## SmZn3As3 (No. 15)
ML-HSE06 with spin-orbit coupling where it matters, averaged at 300 K, over all directions results
HSE06 mean hole effective mass mh*: 0.34 m0

## Mo2Te2O5Cl2 (No. 81), (110) surface plane
ML-DFT (r2SCAN) results
surface energy per unit area: 0.24 J/m2

## YSb/Si(111) Schottky junction, with segregated Be
ML-DFT (r2SCAN) results
energy per unit interface area: 0.74 J/m2

## Ca7Sc2Cr2Pd21 (No. 8), (010) surface plane
an ML model of the study of adsorption in HSE06+D4 (starting from r2SCAN's structures) results
ΔE_ads of H (HSE06-D4): -0.87 eV

## Bi2O3 (bismuth trioxide) (No. 46), (110) surface plane
ML-DFT (r2SCAN) results
surface energy per unit area: 0.31 J/m2

## Zr4WBa3 (No. 229), (211) surface plane
ML-DFT (PBEsol) results
surface energy per unit area: 0.51 J/m2

## Cu2HgYSe4 (I-42m), Cu and Hg on each other's sites, charge: 0
ML-r2SCAN+rVV10 results
formation energy of a close antisite pair: 0.10 eV

## Ca in hcp Co at 600 K
ML-DFT (r2SCAN) results
ΔG_seg at grain boundaries: -1.37 eV

## BaNb3S6 (No. 193), (0001) surface plane
ML-RPBE results
surface energy per unit area: 0.46 J/m2

## 3C-metallic silver, Cr as a dilute alloying solute
ML-DFT (r2SCAN) results
solution enthalpy referenced to the pure solute element: 0.70 eV

## CdMgS (31.25% Cd)/In0.125Al0.6875Ga0.1875As0.875P0.125 heterostructure, (001) orientation, at the in-plane lattice constant of GaAs
ML-HSE06 + spin-orbit coupling results
remark: this method failed a lab check
VBO (Cd0.3125Mg0.6875S − In0.125Al0.6875Ga0.1875As0.875P0.125): -1.83 eV

## Os(0001) on top of B-ended ScB2(11−21)
ML-r2SCAN+rVV10 results
remark: this method failed a lab check
work of separation: 5.00 J/m2

## Mg3Ti4Mn2Fe2O20 (C2/c)
ML-r2SCAN+U results
electron band mass: 6.9 m0

## Tm2Cu2Pb (No. 65)
ML-DFT (r2SCAN) results
enthalpy of formation: -0.43 eV atom⁻¹

## LiErSe2 (R-3m)
ML-hybrid DFT (HSE06) results
remark: 4f levels left out
estimated band gap: 2.42 eV

## CsKC4N6 (No. 15), (11-1) surface plane
ML-DFT (r2SCAN) results
IP: 6.19 eV

## CuHfSnO5 (P-1)
ML-r2SCAN+rVV10 results
hole effective mass: 7.6 m0

## Al0.375Ga0.625As0.875Sb0.125/Si on Ge(001)
ML-HSE06 + spin-orbit coupling results
remark: this method failed a lab check
CBO (Si − Al0.375Ga0.625As0.875Sb0.125): -0.90 eV

## amorphous Cr84Zn16 oxide
ML-r2SCAN with HSE06's shift results
remark: a learned potential made the glass; this method failed a lab check
estimated optical band gap (Tauc): 3.73 eV

## a-Se0.65Ge0.26Si0.09
ML-hybrid DFT (HSE06) results
remark: a learned potential made the glass
estimated band gap Eg excluding band-tail states: 2.28 eV

## Y2ZrPd6 (P6/mmm)
ML-DFT (r2SCAN) results
shear modulus of elasticity: 37.2 GPa

## CsK3Pd2I6Br2 (No. 160)
ML-r2SCAN+rVV10 results
electron band mass: 0.59 m0

## ZrCu5/β-Ga2O3(100) Schottky junction
ML-DFT (r2SCAN) results
energy per unit interface area: -1.15 J/m2

## CaZn2Ti2O7 (No. 44)
ML-hybrid DFT (HSE06) results
high-frequency dielectric constant: 4.21